Machine-learning estimates, not calculations

Crystal & Theory & Remark & Work of separation [J/m²] \\
\hline
I4/mmm In(001) on P-43m Cu3TaTe4(100) & ML-r2SCAN+rVV10 & this method failed a lab check: work of separation & 0.68 \\
Fm-3m CeO2(110) on R-3 Y6WO12(01-12) & ML-r2SCAN+rVV10 & - & 1.94 \\
Ni$_3$B(011) [Pnma]/Ca$_2$Ge(011) [Pnma] & ML-r2SCAN+rVV10 & this method failed a lab check: work of separation & 2.69 \\
Fm-3m Ir(111) on P63/mmc PdTe(10-10) & ML-r2SCAN+rVV10 & - & 2.33 \\
TaO$_2$(100) [P4$_2$/mnm]/Ta$_3$N$_5$(001) [Cmcm] & ML-r2SCAN+rVV10 & this method failed a lab check: work of separation & 1.49 \\
FePt(100) [P4/mmm]/Al(100) [Fm-3m] & ML-r2SCAN+rVV10 & - & 4.3 \\
HfTe$_2$(0001) [P-3m1]/BaSrTi$_2$O$_6$(110) [I4mm] [perovskite (100)] & ML-r2SCAN+rVV10 & this method failed a lab check: work of separation & 0.46 \\
Hf$_2$Si(001) [I4/mcm]/CrO$_2$(100) [P4$_2$/mnm] & ML-r2SCAN+rVV10 & - & 4.19 \\
Sr$_3$Ti$_2$O$_7$(001) [I4/mmm]/CsPbBr$_3$(100) [Pm-3m] & ML-r2SCAN+rVV10 & - & 0.67 \\
hexagonal LaGa₂(0001) grown on orthorhombic Ag₂BaSnSe₄(010) & ML-r2SCAN+rVV10 & this method failed a lab check: work of separation & 2.53 \\
I4/mmm WSi2(001) on I4/mcm Ir3Si(001) & ML-r2SCAN+rVV10 & - & 5.21 \\
LuRh$_2$(100) [Fd-3m]/4H SiC(10-10) & ML-r2SCAN+rVV10 & this method failed a lab check: work of separation & 3.41 \\
I-42d CuAlS2(101) on F-43m GaP(110) & ML-r2SCAN+rVV10 & - & 0.66 \\
Fm-3m GdSb(100) on P63/mmc NbSe2(0001) & ML-r2SCAN+rVV10 & - & 1.58 \\
Nb(110) [Im-3m]/ZnCl$_2$(110) [Pna2$_1$] & ML-r2SCAN+rVV10 & this method failed a lab check: work of separation & 1.38 \\
TlCl(110) [Pm-3m]/HfO$_2$(010) [Pbca] & ML-r2SCAN+rVV10 & - & 1.04 \\